Output of a DFT surrogate (not simulated directly).

ML-r2SCAN run on PtBiO4 in C2/c finished: Pugh's ratio B/G = 1.86
ML-r2SCAN run on BaGdB12 in Fm-3m finished: Pugh's ratio B/G = 1.245
ML-r2SCAN run on Pt2Bi3Sn3Fe2O6 in Cm finished: Pugh's ratio B/G = 2.67
ML-r2SCAN run on Ti2BaN3 in Immm finished: Pugh's ratio B/G = 1.78